Estimates from a network trained on simulations for materials that may not exist.

[an ML model of the study of adsorption in HSE06 (starting from r²SCAN's structures)] CaAl2O4 (Pnma, #62), (210)-oriented surface: HSE06-calculated fluorine adsorption energy ΔE_F = 0.7 eV
[an ML model of the study of adsorption in HSE06 (starting from r²SCAN+rVV10's structures)] SnGeS2 (Pm, #6), (010)-oriented surface: HSE06-calculated oxygen adsorption energy ΔE_O = 1.4 eV
[ML-DFT (r2SCAN)] CoBaAl6 (Pmn21, #31), (100)-oriented surface: Ead of H using r²SCAN = -0.7 eV
[ML-RPBE] Ca2Cu3B4Au3 (P6/mmm, #191), (10-11)-oriented surface: energy of adsorption of OH (GGA-RPBE) = -1.2 eV